Task: estimate the ML-r2SCAN+U shifted to the HSE06 gap result for K4Cr2O7 (C2).
Answer: energy at which direct absorption first reaches 10 per micrometre 3.06 eV

Q: What does ML-r2SCAN+U shifted to the HSE06 gap give for Fr3Cs2Cr5S5F25 (P1)?
A: The energy at which direct absorption first reaches 10 per micrometre is 4.55 eV.